Surrogate-model predictions

{"compound": "I4/mcm Ta2Si(112) on Pm-3m TiTc(111)", "method": "ML-r²SCAN+rVV10", "interfacial work of separation [J m⁻²]": 5}